Output of a DFT surrogate for possibly hypothetical materials (not calculations).

Calculations on Ta₅B₆/diamond(001) with ML-r2SCAN with HSE06 band edges (remark: this method failed a lab check) yield a Schottky barrier height for holes of 1.0 eV.
Calculations on CSe2N9O2F9 (P21) with ML-r2SCAN+rVV10 shifted to the HSE06 gap yield a Δn(λ → ∞) of 0.15.
Calculations on La4Al3ZnIn8 (R32) with ML-r2SCAN yield a universal elastic anisotropy index of 0.21.
With ML-r2SCAN+rVV10, we obtain for Se₁₃H₉BiF₂N₂O (Cc) an electron effective mass along c of 1.5 m_0.